Predictions of a model fitted to DFT for known or invented materials (not calculations).

ML-HSE06 on a learned potential's paths gives Al interstitial migration in tetragonal SrAl2Te4 in I4/m (ion charge: 1, path: the easiest) a migration energy of 0.77 eV.

ML-r2SCAN predicts that monoclinic BeGaAl2SiN5 (112) in Cc has a surface energy γ of 2.41 J/m².

ML-r2SCAN gives trigonal Ba3Ga3TaGe2O14 in P321 an εs of 12.2.

ML-r2SCAN with HSE06's shift gives amorphous Si52Al18B18N12 oxide (remark: a learned potential made the glass; this method failed a lab check) an estimated optical gap E_opt from Tauc extrapolation of 6.32 eV.

ML-r2SCAN with HSE06 band edges predicts that Cr incorporated on the Mg sublattice (CrMg) in tetragonal MgCN2 in I-42d (remark: further charges may be stable) has a (+/0) donor level above the valence band of 2.19 eV.

ML-r2SCAN+D4 predicts that trigonal Sc4GeTe4 in P-3m1 has an estimated electronic band gap of 0.00 eV.

ML-r2SCAN+rVV10 with HSE06 band edges predicts that Pnma Ni3B(010) on Fm-3m Na2Te(111) (remark: this method failed a lab check) has an n-type barrier height of 0.42 eV.

ML-r2SCAN gives monoclinic Na3U2CuAg2SnS9 in C2 a shear modulus μ of 19.1 GPa.

ML-HSE06 with spin–orbit coupling gives the InAs–GaSb0.375As0.625 heterointerface grown on GaSb(001) (remark: this method failed a lab check) a barrier height for electrons going from the first layer to the second layer of 0.34 eV.

ML-r2SCAN+rVV10 predicts that CuAu(101) deposited on LaPO4(010) (remark: this method failed a lab check) has a work of interfacial separation per unit area of 0.56 J/m².

ML-r2SCAN gives monoclinic Bi3O4I in P2/c an εs of 31.4.

ML-r2SCAN+rVV10 with HSE06 band edges predicts that a tetragonal In(110) contact on cubic BaSnO3(110), fit 3 (remark: this method failed a lab check) has an n-type barrier height of -0.45 eV.

ML-r2SCAN+rVV10 with HSE06 band edges predicts that Fe(110) on SrHfO3(001) (orthorhombic perovskite structure) has an n-type barrier height of 1.64 eV.

ML-r2SCAN predicts that tetragonal EuPt2Sb2 (101) in P4/nmm has a surface energy γ of 0.75 J/m².

ML-RPBE gives monoclinic DyCoIr2 (201) in C2/c a hydrogen adsorption energy calculated with the RPBE functional of -0.70 eV.

ML-r2SCAN+rVV10 predicts that rhombohedral HfZrAsTe in R3m has a shear modulus μ of 53 GPa.

ML-r2SCAN+rVV10 predicts that Os(0001) deposited on La-terminated La2SiO5(010) (remark: this method failed a lab check) has a work of interfacial separation per unit area of 1.14 J/m².

ML-r2SCAN gives trigonal SrZn2As2 in P-3m1 an E_f of -0.81 eV per atom.

ML-r2SCAN+rVV10 with HSE06 band edges gives a cubic ZrMo2(110) contact on rhombohedral LiTaO3(11-20) (remark: this method failed a lab check) an n-type barrier height of 0.89 eV.

ML-r2SCAN predicts that tetragonal Ir2MnAl in P4/mmm has a shear modulus μ of 122 GPa.

ML-HSE06 gives hexagonal NaSrAsO4 in P61 an estimated electronic band gap of 5.69 eV.

ML-r2SCAN+rVV10 gives orthorhombic YCuS2(001) with a tetragonal Cu2ZnSnSe4(100) overlayer (remark: this method failed a lab check) an interface separation energy of 0.47 J/m².

ML-r2SCAN gives orthorhombic Ti3CS in Cmcm a plasma frequency of 2.79 eV.

ML-r2SCAN gives cubic Li3VS4 in P-43m (at 300 K) a κ_lat without phonon-isotope scattering of 2.45 W/(m K).